Learned estimates of DFT results:

## magnesium tantalate in No. 60, Ta(Mg)
ML-r2SCAN with HSE06 band edges results
remark: further charges may be stable
transition level above valence band (+1/0): 4.8 eV

## Ba2SrWO6 in No. 148, La(Ba)
ML-r2SCAN with HSE06 band edges results
remark: further charges may be stable
transition level above valence band (+1/0): 3.8 eV

## Ag2In2Se3S in No. 5, Br(Se)
ML-HSE06 results
remark: further charges may be stable
transition level above valence band (+1/0): 1.1 eV

## barium hexafluorostannate in No. 148, Vac(F)
ML-DD-RSH-CAM results
remark: further charges may be stable
transition level above valence band (+1/0): 8.4 eV

## CdHf2O5 in No. 63, Al(Cd)
ML-DD-RSH-CAM results
remark: further charges may be stable
transition level above valence band (+1/0): 5.9 eV

## Tl3NpSb3S8 in No. 166, Ba(Sb)
ML-HSE06 results
remark: further charges may be stable
transition level above valence band (+1/0): 0.1 eV

## Cu2MgGeTe4 in No. 121, Al(Mg)
ML-r2SCAN+rVV10 with HSE06 band edges results
remark: further charges may be stable
transition level above valence band (+1/0): 0.9 eV

## Ca2ZnO3 in No. 164, Vac(O)
ML-HSE06 results
remark: further charges may be stable
transition level above valence band (+1/0): 3.2 eV

## Cd3Ti2O7 in No. 36, Br(O)
ML-r2SCAN with HSE06 band edges results
remark: further charges may be stable
transition level above valence band (+1/0): 3.5 eV

## Ga4TiO8 in No. 12, H(i)
ML-r2SCAN with HSE06 band edges results
remark: further charges may be stable
transition level above valence band (+1/0): 3.6 eV

## cadmium diphosphide in No. 98, H(i)
ML-HSE06 results
remark: further charges may be stable
transition level above valence band (+1/0): 1.4 eV

## TlScSe4 in P4/nbm, Tl on Se's site
ML-r2SCAN with HSE06 band edges results
remark: further charges may be stable
transition level above valence band (+1/0): 0.3 eV

## Mg2Zr2TiSnO10 in Imma, interstitial O
ML-HSE06 results
remark: further charges may be stable
transition level above valence band (+1/0): 1.2 eV

## aluminum vanadate in No. 82, W(V)
ML-DD-RSH-CAM results
remark: further charges may be stable
transition level above valence band (+1/0): 5.7 eV

## SrMgSn in No. 62, Sr(i)
ML-HSE06 results
remark: further charges may be stable
transition level above valence band (+1/0): 0.2 eV

## Li8N2Te in I41md, Te on N's site
ML-r2SCAN with HSE06 band edges results
remark: further charges may be stable
transition level above valence band (+1/0): 3.4 eV

## EuBe3O4 in No. 190, N(O)
ML-DD-RSH-CAM results
remark: further charges may be stable
transition level above valence band (+1/0): 1.3 eV

## weberite-type Y3TaO7 in No. 20, F(O)
ML-r2SCAN with HSE06 band edges results
remark: further charges may be stable
transition level above valence band (+1/0): 4.1 eV

## Hf3O3N2 in No. 8, O(N)
ML-HSE06 results
remark: further charges may be stable
transition level above valence band (+1/0): 4.3 eV

## Cu6NbVS8 in No. 111, Va(Nb)
ML-r2SCAN+rVV10 with HSE06 band edges results
remark: further charges may be stable
transition level above valence band (+1/0): 0.5 eV

## Ra2MgSb2 in No. 36, Vac(Sb)
ML-r2SCAN+rVV10 with HSE06 band edges results
remark: further charges may be stable
transition level above valence band (+1/0): 1.1 eV

## NaBeP in P4/nmm, interstitial Na
ML-r2SCAN with HSE06 band edges results
remark: further charges may be stable
transition level above valence band (+1/0): 2.1 eV

## Na2AgAlAs2 in No. 72, Vac(Al)
ML-HSE06 results
remark: further charges may be stable
transition level above valence band (+1/0): 0.3 eV

## silver gallium oxide in No. 166, Sr(Ag)
ML-HSE06 results
remark: further charges may be stable
transition level above valence band (+1/0): 2.0 eV

## Mg2InSbN4 in No. 31, Se(Sb)
ML-HSE06 results
remark: further charges may be stable
transition level above valence band (+1/0): 2.2 eV

## vanadium pentoxide in No. 9, N(O)
ML-HSE06 results
remark: further charges may be stable
transition level above valence band (+1/0): 1.1 eV

## Cu3NbTe4 in P-43m, W on Nb's site
ML-DD-RSH-CAM results
remark: further charges may be stable
transition level above valence band (+1/0): 1.0 eV

## calcium azide in No. 70, O(N)
ML-r2SCAN with HSE06 band edges results
remark: further charges may be stable
transition level above valence band (+1/0): 1.8 eV

## triclinic magnesium pyrovanadate, Mo(V)
ML-DD-RSH-CAM results
remark: further charges may be stable
transition level above valence band (+1/0): 3.4 eV

## β-aluminum fluoride, O(F)
ML-HSE06 results
remark: further charges may be stable
transition level above valence band (+1/0): 2.0 eV

## Pb5Bi4Sn2Te13 in No. 2, Vac(Sn)
ML-HSE06 results
remark: further charges may be stable
transition level above valence band (+1/0): 0.1 eV

## Li3Zn6B3Te8S4 in No. 2, Vac(B)
ML-r2SCAN+rVV10 with HSE06 band edges results
remark: further charges may be stable
transition level above valence band (+1/0): 0.5 eV